Surrogate-model predictions for real and hypothetical materials (not first-principles results)

According to ML-r2SCAN, Ti3Mn2Al6Sn3Au4 in P-62m has a formation enthalpy of -0.32 eV atom⁻¹. At the ML-r2SCAN level, BaCaSiO4 in P1 shows a formation enthalpy of -3.26 eV atom⁻¹. At the ML-r2SCAN+rVV10 level, ordered In₀.₅Ga₀.₅PSe₄ in P1̄ shows a formation enthalpy of -0.34 eV atom⁻¹. According to ML-r2SCAN+rVV10, B₁₆H₁₃Fe₃O₅S in P1̄ has a formation enthalpy of -0.48 eV atom⁻¹. At the ML-r2SCANh level, Ca2Mo3O8 in P-1 shows a formation enthalpy of -2.51 eV atom⁻¹. According to ML-r2SCAN, Ca₂LaSc₃Cu₉ in P6̄m2 has a formation enthalpy of -0.13 eV atom⁻¹. According to ML-r2SCAN+U, Sr₂CeTaO₆ in C2/m has a formation enthalpy of -3.51 eV atom⁻¹. According to ML-r2SCAN+rVV10, Ag₃Cd₂F₈ in C2/m has a formation enthalpy of -1.74 eV atom⁻¹.